Estimates for ideal, clean interfaces

With ML-r2SCAN+rVV10, we obtain for the orthorhombic Ir2Si(010)/cubic YIr2(110) interface an ideal work of separation of 4.7 J m-2.
Calculations on the hexagonal AuSn(10-10)/hexagonal Nb3Se4(11-20) interface with ML-r2SCAN+rVV10 yield an ideal work of separation of 0.7 J m-2.
With ML-r2SCAN+rVV10, we obtain for the orthorhombic Pd2B(101)/tetragonal ZnGeP2(100) interface (remark: this method failed a lab check: work of separation) an ideal work of separation of 2.1 J m-2.
With ML-r2SCAN+rVV10, we obtain for the cubic LiZnN(100)/cubic CaO(100) interface an ideal work of separation of 1.6 J m-2.
Calculations on the orthorhombic ScGe2(021)/W(110) [Im-3m] interface with ML-r2SCAN+rVV10 yield an ideal work of separation of 3.5 J m-2.
With ML-r2SCAN+rVV10, we obtain for the tetragonal Ir3Si(101)/hexagonal YCu5(11-21) interface an ideal work of separation of 4.1 J m-2.
With ML-r2SCAN+rVV10, we obtain for Cu(111) on PtCoO2(01−12) (delafossite structure) (remark: this method has passed no lab check, and failed one on pairs that react) an ideal work of separation of 2.2 J m-2.
With ML-r2SCAN+rVV10, we obtain for the cubic YNi2(100)/monoclinic NbAs2(20-1) interface an ideal work of separation of 3 J m-2.